Ca2Zn5GaGe2 (P4/mbm)
functional: ML-DFT-r2SCAN
energy of formation: -0.28 eV/atom

SnGeMo2W4 (P4mm)
functional: ML-DFT-r2SCAN
energy of formation: 0.12 eV/atom

AgCuMn2Na2Cl10 (P1)
functional: ML-r²SCAN+U+rVV10
energy of formation: -1.33 eV/atom

Y2ScLiO (P4/mmm)
functional: ML-DFT-r2SCAN
energy of formation: -1.19 eV/atom

RhSe (Cmcm)
functional: ML-r²SCAN+rVV10
energy of formation: -0.28 eV/atom

AlW2Hf2C3 (P6_3/mmc)
functional: ML-DFT-r2SCAN
energy of formation: -0.53 eV/atom

HoAsS (Pnma)
functional: ML-DFT-r2SCAN
energy of formation: -1.81 eV/atom

Au3Rh4Fe6 (I4/mmm)
functional: ML-DFT-r2SCAN
energy of formation: -0.09 eV/atom

Ge17Bi6Se3 (R-3c)
functional: ML-r²SCAN+rVV10
energy of formation: 0.00 eV/atom

Sn2CdZnAs4 (Pbca)
functional: ML-r²SCAN+rVV10
energy of formation: -0.17 eV/atom

Zr2Au2IrPdW2 (P-4m2)
functional: ML-DFT-r2SCAN
energy of formation: -0.33 eV/atom

Zn3MgSe4 (P2_1)
functional: ML-r²SCAN+rVV10
energy of formation: -0.97 eV/atom